In place of calculations or measurements, all entries below give a machine-learned model's estimate of what the named method would yield. Some random noise has been added.

According to ML-r2SCAN+rVV10, the impurity-modified work of separation for the Pt(111)/Al2O3(0001) (corundum structure) interface with N at 3.8 atoms per nm² (remark: this method failed a lab check: a work of adhesion's change between two substrates) equals 0.9 J/m2.
This section concerns Ag(111)/rutile-type GeO2(101) with 3.2 atoms/nm² of H between film and substrate (remark: not checked against measurements), whose relaxed interfacial work of separation in ML-r2SCAN is 0.53 J/m2.
We consider Au(001) deposited over P at a dose of 8.1e14 cm^-2 on delafossite-type PtCoO2(01-12) (remark: not checked against measurements), for which the ML-r2SCAN relaxed work of separation is about 1.1 J/m2.
Checked the ML-r2SCAN work of separation for Rh(111) bonded to LaPO4(010) (monazite structure) with C at 0.67 monolayer coverage in between (remark: not checked against measurements) and got 0.01 J/m².
The ML-r2SCAN+rVV10 data give the relaxed work of adhesion for Ag(001)/β-gallia-type Ga2O3(100) with S at an areal density of 4.3 nm^-2 between film and substrate (remark: this method failed a lab check: a work of adhesion's change between two substrates) as 0.39 J/m2.
The ML-r2SCAN+rVV10 data give the relaxed interfacial work of separation for In(101) on RuSi(110) (caesium chloride structure) with 2.8e14 B atoms per square centimetre where the two meet (remark: this method has passed no lab check, and failed one on pairs that react) as about 1.63 J/m2.
At the ML-r2SCAN level, the work of separation (relaxed, with the impurity staying on whichever surface gives the lower energy) for Na(110) in contact with N-ended tungsten carbide-type TaN(0001) across an interface containing a sheet density of 4.5e14 H atoms per cm² (remark: not checked against measurements) is 1.4 J/m2.
For the relaxed work of separation (impurity left on the energetically preferred surface) of Au(001) deposited over 5.4 atoms/nm² of S on CuAl2-type Ta2B(101) (remark: this method has passed no lab check, and failed one on pairs that react), ML-r2SCAN+rVV10 yields 1.2 J/m².
